A fitted model's guesses for real and hypothetical materials (not first-principles results)

[ML-DFT (r2SCAN)] BaNa2Te2(0001) surface (space group P-3m1): valence band maximum below the vacuum level = 4.1 eV
[ML-DFT (r2SCAN)] AsBaRb(110) surface (space group F-43m): valence band maximum below the vacuum level = 2.5 eV